Surrogate-model predictions

At the surrogate hybrid DFT (HSE06) level, Ag on Zr's site next to a vacancy of Zr in monoclinic ZrO2 in P21/c shows a complex binding energy (isolated defects minus complex) for (Ag_Zr–Va_Zr)^-2 from Ag_Zr^-2 + Va_Zr^0 of 1.08 eV.
According to ML-predicted hybrid DFT (HSE06), the germanium–copper complex (Ge_Si–Cu_i) in α-quartz silicon dioxide in P3221 has a complex binding energy (isolated defects minus complex) for (Ge_Si–Cu_i)^+1 from Ge_Si^0 + Cu_i^+1 of 0.1 eV.
At the ML-predicted hybrid DFT (HSE06) level, a substitutional indium dopant neighboring interstitial vanadium in diamond cubic elemental silicon in Fd-3m shows a complex binding energy (isolated defects minus complex) for (In_Si–vanadium_i)^0 from In_Si^-1 + vanadium_i^+1 of 0.7 eV.
According to ML-hybrid DFT (HSE06), the antimony–hydrogen complex (Sb_Zn–H_i) in ZnTe (zinc telluride) in F-43m has a complex binding energy (isolated defects minus complex) for (Sb_Zn–H_i)^-2 from Sb_Zn^-1 + H_i^-1 of -0.05 eV.
According to ML-hybrid DFT (HSE06), the boron–lanthanum complex (B_Ga–La_Ga) in alpha-gallium(III) nitride has a complex binding energy (isolated defects minus complex) for neutral pair from neutral constituents of 0.57 eV.
At the surrogate hybrid DFT (HSE06) level, the magnesium–fluorine complex (Mg_Si–F_i) in 4H-carborundum shows a complex binding energy (isolated defects minus complex) for (Mg_Si–F_i)^+1 from Mg_Si^0 + F_i^+1 of 1.86 eV.
According to ML-estimated hybrid DFT (HSE06), the lanthanum–sodium complex (La_Hf–Na_i) in monoclinic hafnium dioxide in P21/c has a complex binding energy (isolated defects minus complex) for (La_Hf–Na_i)^+1 from La_Hf^0 + Na_i^+1 of 0.22 eV.
At the ML-predicted hybrid DFT (HSE06) level, the nitrogen–tin complex (N_B–Sn_B) in h-boron nitride shows a complex binding energy (isolated defects minus complex) for (N_B–Sn_B)^-1 from N_B^0 + Sn_B^-1 of 1.35 eV.
According to ML-predicted hybrid DFT (HSE06), a substitutional lutetium dopant neighboring a substitutional vanadium dopant in C (carbon) in Fd-3m has a complex binding energy (isolated defects minus complex) for neutral pair from neutral constituents of 3.29 eV.
At the ML-estimated hybrid DFT (HSE06) level, the manganese–oxygen complex (Mn_i–O_i) in hexagonal lanthanum(III) oxide in P-3m1 shows a complex binding energy (isolated defects minus complex) for neutral pair from neutral constituents of 2.71 eV.
At the estimated hybrid DFT (HSE06) level, the gallium–scandium complex (Ga_Al–Sc_Al) in theta-aluminium oxide shows a complex binding energy (isolated defects minus complex) for (Ga_Al–Sc_Al)^+1 from Ga_Al^0 + Sc_Al^+1 of -0.01 eV.
According to surrogate hybrid DFT (HSE06), the selenium–potassium complex (Se_O–K_i) in HfZrO4 (hafnium zirconate) in Pc (ordered alloy structure) has a complex binding energy (isolated defects minus complex) for neutral pair from neutral constituents of 0.29 eV.
According to estimated hybrid DFT (HSE06), the gallium–rhenium complex (Ga_La–Re_La) in rhombohedral perovskite lanthanum aluminum oxide has a complex binding energy (isolated defects minus complex) for (Ga_La–Re_La)^+2 from Ga_La^0 + Re_La^+2 of 0.41 eV.
According to ML-hybrid DFT (HSE06), the titanium–titanium complex (Ti_In–Ti_In) in zinc-blende indium(III) phosphide has a complex binding energy (isolated defects minus complex) for (Ti_In–Ti_In)^+1 from Ti_In^0 + Ti_In^+1 of 0.05 eV.
According to ML-predicted hybrid DFT (HSE06), the titanium–lithium complex (Ti_Si–Li_i) in β-trisilicon tetranitride in P63/m has a complex binding energy (isolated defects minus complex) for (Ti_Si–Li_i)^+1 from Ti_Si^0 + Li_i^+1 of 0.18 eV.
According to ML-hybrid DFT (HSE06), Ca on W's site next to I on Se's site in 2H-WSe2 in P63/mmc has a complex binding energy (isolated defects minus complex) for neutral pair from neutral constituents of 1.93 eV.
At the ML-estimated hybrid DFT (HSE06) level, the titanium–yttrium complex (Ti_Ge–Y_Ge) in quartz-type germanium oxide shows a complex binding energy (isolated defects minus complex) for (Ti_Ge–Y_Ge)^0 from Ti_Ge^0 + Y_Ge^0 of 0.46 eV.
According to ML-estimated hybrid DFT (HSE06), the aluminum–lanthanum complex (Al_Sn–La_Sn) in rutile stannic oxide in P42/mnm has a complex binding energy (isolated defects minus complex) for (Al_Sn–La_Sn)^-2 from Al_Sn^-1 + La_Sn^-1 of -0.18 eV.
According to ML-estimated hybrid DFT (HSE06), the copper–lanthanum complex (Cu_Ti–La_Ti) in rutile titania in P42/mnm has a complex binding energy (isolated defects minus complex) for (Cu_Ti–La_Ti)^0 from Cu_Ti^0 + La_Ti^0 of 0.83 eV.
According to estimated hybrid DFT (HSE06), the beryllium–beryllium complex (Be_Ga–Be_Zn) in InGaZnO4 (indium gallium zinc oxide) in P2/m (ordered alloy structure) has a complex binding energy (isolated defects minus complex) for neutral pair from neutral constituents of 0.1 eV.
At the estimated hybrid DFT (HSE06) level, the calcium–fluorine complex (Ca_In–F_i) in bixbyite indium sesquioxide shows a complex binding energy (isolated defects minus complex) for (Ca_In–F_i)^0 from Ca_In^0 + F_i^0 of 0.84 eV.
At the ML-hybrid DFT (HSE06) level, Cu on Ga's site next to Sc on Ga's site in zinc-blende GaAs in F-43m shows a complex binding energy (isolated defects minus complex) for (Cu_Ga–Sc_Ga)^-1 from Cu_Ga^-1 + Sc_Ga^0 of 0.05 eV.
According to estimated hybrid DFT (HSE06), the arsenic–fluorine complex (As_F–F_i) in CaF2 (calcium difluoride) in Fm-3m has a complex binding energy (isolated defects minus complex) for (As_F–F_i)^-2 from As_F^-1 + F_i^-1 of 0.21 eV.
At the estimated hybrid DFT (HSE06) level, the gallium–nitrogen complex (Ga_Si–N_Si) in zinc-blende SiGe in F-43m (ordered alloy structure) shows a complex binding energy (isolated defects minus complex) for neutral pair from neutral constituents of 0.87 eV.